All results below come from a machine-learned surrogate that estimates what the named method would give; none is a calculation or measurement. Some random noise has been added.

For Ru on Ga's site next to interstitial Cu in zinc-blende GaP (F-43m), the complex binding energy (neutral defects, positive means attraction) expected from ML-predicted HSE06 is 0.6 eV.
With ML-predicted HSE06, the binding energy (positive if they attract) (between neutral defects) for a vacancy of O next to Nb on Ge's site in alpha-quartz GeO2 (P3121) is 0.0 eV.
With exchange and correlation described by ML-predicted HSE06, the binding energy (positive if they attract) (between neutral defects) for a pair made of a sulfur interstitial defect and a manganese interstitial defect in ZnTe (zinc telluride) is 2.23 eV.
For a hafnium interstitial next to a substitutional nickel impurity at the boron site (Hf_i–Ni_B) in c-BN, the pair binding energy (energy released on pairing) for neutral defects at the ML-predicted HSE06 level of theory is 5.3 eV.
The predicted binding energy (positive if they attract) (between neutral defects) for P substituting for O neighboring interstitial W in cubic In2O3, using ML-predicted HSE06, is about 2.1 eV.
Entry for the molybdenum-platinum pair (Mo$_{i}$–Pt$_{Zn}$) in zinc-blende TeZn: ML-predicted HSE06 pair binding energy for neutral defects (energy released on pairing) = about 1.9 eV.
For a system consisting of gallium-site indium next to interstitial niobium in cubic gallium monoarsenide, the ML-predicted HSE06 E_b (isolated defects minus complex) for neutral pair from neutral constituents is -0.16 eV.
Entry for Sb on N's site next to interstitial Li in wurtzite GaN (P63mc): ML-predicted HSE06 binding energy (positive if they attract) (between neutral defects) = 0.0 eV.
